Properties predicted by machine learning for real and hypothetical materials.

We ran ML-r2SCAN+rVV10 on R-3m PdCoO2(01-12) on I41/amd TiO2(101) (remark: this method failed a lab check) and found that its work of separation is 0.93 J/m².

We ran ML-r2SCAN+D3 on a-GeSbSe (atomic ratio Ge:Sb:Se = 22:19:59) (remark: a learned potential made the glass) and found that its formation energy is -0.17 eV/atom.

When a dilute Al solute in Ce in P63/mmc is calculated with ML-r2SCAN, the heat of solution from its element is -0.64 eV.

When a-GaGeSbTeS (atomic ratio Ga:Ge:Sb:Te:S = 18:30:5:38:9) is calculated with ML-HSE06 (remark: a learned potential made the glass), the estimated gap without tail states is 1.51 eV.

When a dilute La solute in In in I41/amd is calculated with ML-r2SCAN, the heat of solution from its element is -1.77 eV.

We ran ML-r2SCAN on a-Al24.4Si16.3O39.8N19.6 (remark: a learned potential made the glass) and found that its formation energy is -2.35 eV/atom.

When orthorhombic NH4BH4 in Pma2 is calculated with ML-r2SCAN+rVV10, the mean electron mass is 0.82 electron masses.

When the interface between Bi(0001) and La2SiO5(−101) (X1 oxyorthosilicate type) is calculated with ML-r2SCAN+rVV10 with HSE06 band edges, the electron barrier is 3.26 eV.

We ran ML-r2SCAN on Sc3Mg on amorphous SiO2 (remark: a learned potential made the glass) and found that its unrelaxed work of separation is 2.99 J/m².

When a (01-12)-oriented surface of rhombohedral zinc hexafluorogermanate in R-3 is calculated with ML-r2SCAN+U+rVV10, the ionization potential is 10.27 eV.

We ran ML-r2SCAN on a (021)-oriented surface of monoclinic SbP9 in P21 and found that its surface energy is 0.10 J/m².

We ran ML-r2SCAN+rVV10 on the (001) surface of La4Ba2O in I4/mmm and found that its work function is 2.40 eV.